Surrogate-model predictions

ML-estimated HSE06 gives the nearest-neighbour pair of a single Mo atom replacing Be and substitutional S on the O site in wurtzite BeO a binding energy (positive if they attract) (Mo_Be(-2) + S_O(0) → Mo_Be–S_O(-2)) of 1.31 eV. estimated HSE06 predicts that substitutional In on the Al site in the first coordination shell of Si occupying one Al site in θ-Al2O3 has a neutral binding energy of 0.18 eV.